Zn(NO3)2 (zinc(II) nitrate) (space group Pmn21) by ML-r²SCAN shifted to the HSE06 gap → Abbe's number 40.1
amorphous Ti₂₅.₇Zr₇.₇O₆₆.₇ by ML-r²SCAN+rVV10 (remark: a learned potential made the glass) → mean cation coordination number 5.92
Cs2TlLiF6 (space group Fm-3m) by ML-r²SCAN+U and HSE06 → refraction index 1.549
Al2H5 (space group I41/amd) by ML-r2SCAN meta-GGA → κ_ph,min 1.92 W m⁻¹ K⁻¹
a-(SiO2)0.693(B2O3)0.235(P2O5)0.072 by ML-r²SCAN+rVV10 (remark: a learned potential made the glass) → average distance between bonded atoms 1.530 Å
Ba2CeIrO6 (space group Cm), for T = 300 K by ML-r2SCAN meta-GGA → lattice thermal conductivity including grain-boundary scattering (100 nm grains) 1.78 W m⁻¹ K⁻¹
Tl2SbCuBr6 (space group Fm-3m) by ML-r²SCAN+rVV10 shifted to the HSE06 gap → estimated energy difference ΔE (absorption onset minus band gap) 1.073 eV
Bi2MgPtO6 (space group P31) by ML-r²SCAN+U → estimated band-gap deformation potential dE_g/d ln V -1.03 eV
Sn2Rh2Ga3 (space group Cmcm) by ML-r2SCAN meta-GGA → smallest intraband plasma frequency 3.03 eV
Cu2Mo2O5 (space group C2/m) by ML-r2SCAN meta-GGA → imaginary part of the interband dielectric function at 0.75 eV 8.7
Pm2O2Te (space group I4/mmm), for T = 300 K by ML-r2SCAN meta-GGA → lattice thermal conductivity including grain-boundary scattering (100 nm grains) 5.3 W m⁻¹ K⁻¹
Ba2Mn2F7 (space group P-1) by ML-r2SCAN meta-GGA → T_D 273 K